# Predictions of a model fitted to DFT for real and hypothetical materials

According to ML-r²SCAN, Sm2Zn(MoO4)2(TeO3)2 [P-1] has an E(VB) − E(VB−1) of 0.016 eV.
At the ML-r²SCAN level, Mg3MoN4 [Pmn21] shows an E(VB) − E(VB−1) of 0.003 eV.
At the ML-r²SCAN level, trigonal MgBe2ZnO4 [P3m1] shows an E(VB) − E(VB−1) of 0.003 eV.
At the ML-r²SCAN+rVV10 level, orthorhombic C30H30As2O16Lu2 [Fmm2] shows an E(VB) − E(VB−1) of 0.035 eV.
According to ML-r²SCAN+rVV10, tetragonal Rb2Mg2BiAs [P4mm] has an E(VB) − E(VB−1) of 0.000 eV.
At the ML-r²SCAN+rVV10 level, C12H12BiBr3N2 [P-1] shows an E(VB) − E(VB−1) of 0.068 eV.
According to ML-r²SCAN+rVV10, monoclinic C10H10ClNO [P2_1] has an E(VB) − E(VB−1) of 0.002 eV.
According to ML-r²SCAN+rVV10, cubic RbBr [Fm-3m] has an E(VB) − E(VB−1) of 0.000 eV.
According to ML-r²SCAN, Cs2MgTeS4 [I-42m] has an E(VB) − E(VB−1) of 0.275 eV.
According to ML-r²SCAN+rVV10, C12H6S4 [C2/c] has an E(VB) − E(VB−1) of 0.001 eV.
According to ML-r²SCAN+rVV10, triclinic K9Tl3Sb3AsSe12 [P-1] has an E(VB) − E(VB−1) of 0.006 eV.
According to ML-r²SCAN+rVV10, Ba3SnS4 [I4/mmm] has an E(VB) − E(VB−1) of 1.758 eV.
According to ML-r²SCAN+rVV10, orthorhombic Sm(HSeO3)(SeO3) [Pmc2_1] has an E(VB) − E(VB−1) of 0.005 eV.
According to ML-r²SCAN, MgMoWO7 [C2] has an E(VB) − E(VB−1) of 0.064 eV.
According to ML-r²SCAN+rVV10, monoclinic CsCrTe3 [P2_1/c] has an E(VB) − E(VB−1) of 0.006 eV.
According to ML-r²SCAN, CaWN3 [C2/m] has an E(VB) − E(VB−1) of 0.554 eV.
According to ML-r²SCAN+rVV10, orthorhombic C12H12Bi2Ir4 [Pnma] has an E(VB) − E(VB−1) of 0.001 eV.
At the ML-r²SCAN+rVV10 level, monoclinic BiSbO3 [P2_1/m] shows an E(VB) − E(VB−1) of 0.535 eV.
According to ML-r²SCAN, tetragonal Cs2KMo3F21 [P4/mmm] has an E(VB) − E(VB−1) of 0.001 eV.
At the ML-r²SCAN level, monoclinic NaTeO2Br [P2_1/m] shows an E(VB) − E(VB−1) of 0.274 eV.
According to ML-r²SCAN, monoclinic Cs3Sc2AlP4O16 [Cm] has an E(VB) − E(VB−1) of 0.015 eV.
At the ML-r²SCAN+rVV10 level, monoclinic Cs2Li2ThSe4 [C2/m] shows an E(VB) − E(VB−1) of 0.052 eV.
According to ML-r²SCAN, K6Ir2O9 [Pmmn] has an E(VB) − E(VB−1) of 0.001 eV.